compound & symmetry & method & static εr \\
\hline
orthorhombic cesium scandium oxide (CsSc₃O₅) & Amm2, no. 38 & ML-DFT-r2SCAN & 15.4 \\
monoclinic Mg₇BeGe₁₆O₄₀ & P2, no. 3 & ML-DFT-r2SCAN & 9.4 \\
tetragonal silver gadolinium chloride (AgGdCl₄) & I4₁/a, no. 88 & ML-r²SCAN and HSE06 & 10.0 \\
Ag2SnWS2O8 & P21/c & ML-r²SCAN+rVV10 & 16.7 \\